a Zr3Cu4Si2 contact on Si (111), with As segregation was studied in ML-r2SCAN with HSE06 band edges (remark: this method failed a lab check), where its hole injection barrier equals 0.8 eV.